Estimates for ideal, clean interfaces

Crystal & Functional & Work of separation (WoS) [J m-2] \\
\hline
F-43m BeSe(110) on I-42d CuInTe2(110) & ML-r2SCAN+rVV10 & 0.21 \\